ML-r2SCAN gives BaCa₃Ir (P6₃/mmc) a total DOS at the Fermi energy calculated with SOC of 0.572 per eV per atom.